Surrogate-model predictions

ML-estimated r2SCAN meta-GGA predicts that I migration by the vacancy mechanism in In2O3 (Ia-3) (bixbyite, on O's site, paired with a vacancy of O, charge +1) has a migration barrier of 3.07 eV.
estimated r2SCAN meta-GGA predicts that Co$_{\mathrm{i}}$ diffusion in zincblende zinc sulfide (charge state +1) has a migration barrier of 0.62 eV.
estimated HSE06 hybrid DFT predicts that I migration by the vacancy mechanism in SiC (F-43m) (3C, on Si's site, paired with a vacancy of Si, charge -1) has a migration barrier of 4.82 eV.
surrogate r2SCAN meta-GGA gives S migration by the interstitial mechanism in GaN (P63mc) (wurtzite, charge -2) a migration barrier of 1.32 eV.
ML-estimated HSE06 hybrid DFT predicts that Br migration by the interstitial mechanism in GaP (F-43m) (zinc-blende, charge -1) has a migration barrier of 0.94 eV.
ML-HSE06 hybrid DFT predicts that Sc migration by the vacancy mechanism in ZnSe (F-43m) (zinc-blende, on Zn's site, paired with a vacancy of Zn, charge -1) has a migration barrier of 1.5 eV.
ML-estimated HSE06 hybrid DFT predicts that migration of the Ti$_{\mathrm{Zn}}$–V$_{\mathrm{Zn}}$ pair in zinc oxide (ZnO) (charge state 0) has a migration barrier of 1.52 eV.
ML-estimated r2SCAN meta-GGA gives migration of the F$_{\mathrm{O}}$–V$_{\mathrm{O}}$ pair in α-quartz silica (charge state +3) a migration barrier of 3.31 eV.
surrogate r2SCAN meta-GGA predicts that migration of the Ni$_{\mathrm{Hf}}$–V$_{\mathrm{Hf}}$ pair in monoclinic hafnium oxide (charge state -2) has a migration barrier of 3.31 eV.
surrogate r2SCAN meta-GGA predicts that Cd$_{\mathrm{i}}$ diffusion in bixbyite scandium oxide (charge state +2) has a migration barrier of 1.25 eV.
ML-estimated r2SCAN meta-GGA gives migration of the Y$_{\mathrm{Sn}}$–V$_{\mathrm{Sn}}$ pair in rutile tin dioxide (charge state -5) a migration barrier of 2.74 eV.
estimated r2SCAN meta-GGA gives Se$_{\mathrm{i}}$ diffusion in germanium (Ge) (charge state +1) a migration barrier of 0.96 eV.
ML-estimated HSE06 hybrid DFT predicts that P migration by the interstitial mechanism in AlAs (F-43m) (zinc-blende, charge +1) has a migration barrier of 0.77 eV.
surrogate r2SCAN meta-GGA predicts that Ru migration by the interstitial mechanism in Y3Al5O12 (Ia-3d) (garnet, charge +2) has a migration barrier of 1.43 eV.
ML-r2SCAN meta-GGA gives vanadium migration by the interstitial mechanism in ZrO2 (P21/c) (monoclinic, charge +2) a migration barrier of 2.77 eV.
ML-predicted HSE06 hybrid DFT predicts that Hf$_{\mathrm{i}}$ diffusion in cuprite cuprous oxide (charge state +4) has a migration barrier of 1.19 eV.
estimated r2SCAN meta-GGA gives Re migration by the vacancy mechanism in TiO2 (P42/mnm) (rutile, on Ti's site, paired with a vacancy of Ti, charge -1) a migration barrier of 2.43 eV.
estimated HSE06 hybrid DFT gives migration of the Cu$_{\mathrm{Y}}$–V$_{\mathrm{Y}}$ pair in bixbyite yttrium oxide (charge state -4) a migration barrier of 2.32 eV.
surrogate r2SCAN meta-GGA gives Pt$_{\mathrm{i}}$ diffusion in silicon (Si) (charge state +1) a migration barrier of 0.36 eV.
surrogate r2SCAN meta-GGA predicts that P$_{\mathrm{i}}$ diffusion in wurtzite beryllium oxide (charge state +1) has a migration barrier of 1.71 eV.
ML-predicted r2SCAN meta-GGA gives migration of the O$_{\mathrm{F}}$–V$_{\mathrm{F}}$ pair in orthorhombic yttrium fluoride (charge state -2) a migration barrier of 1.5 eV.
surrogate r2SCAN meta-GGA gives P$_{\mathrm{i}}$ diffusion in corundum alumina (charge state +1) a migration barrier of 2.06 eV.
surrogate r2SCAN meta-GGA predicts that migration of the As$_{\mathrm{Co}}$–V$_{\mathrm{Co}}$ pair in hcp cobalt has a migration barrier of 0.8 eV.
surrogate r2SCAN meta-GGA gives Y$_{\mathrm{i}}$ diffusion in gallium arsenide (GaAs) (charge state +3) a migration barrier of 1.73 eV.